Estimates, from a fitted model

Columns: ML-estimated linear thermal expansion coefficient [10⁻⁶/K]; ML-estimated Debye temperature [K]; ML-estimated formation enthalpy [eV atom⁻¹]
Eu5Bi6Br3O14: 12.3, 241, -2.26
HfS₂O₈ [P2₁3]: 4.5, 430, -2.15
Cd₀.₉Mg₀.₁ [P6₃/mmc]: 30.4, 182, -0.03
Ag₆Ga₅: 20.4, 230, -0.03
Ti₂AlO₀.₅₇Ga₀.₄₃: 10.8, 541, -1.17
Fe₀.₆₇Co₀.₃₃: 9.3, 472, -0.08
Pd₄Ti: 12.0, 316, -0.47
CeCu₂Si₁.₆₃Ge₀.₃₇: 13.2, 356, -0.59
SmY13: 10.1, 224, -0.07
TmP: 9.8, 345, -1.74
InNO3: 22.6, 279, -0.83
Ca₂.₅Dy₁.₅Bi₃: 15.2, 185, -0.99
Eu3CO: 14.3, 262, -1.46
Ni₂ZnO₃: 11.4, 533, -1.42
AlRbGe₂O₆: 8.1, 452, -2.40
Mn₁₀In₆Sn: 18.7, 294, -0.06